Surrogate-model predictions

Formula	Theory	Work of separation [J m⁻²]
cubic YbHg(100)/NiAs-type RhTe(10-11) interface	surrogate r2SCAN+rVV10	2.64
orthorhombic Nb₂C(100)/trigonal HfTe₂(0001) interface	surrogate r2SCAN+rVV10	1.64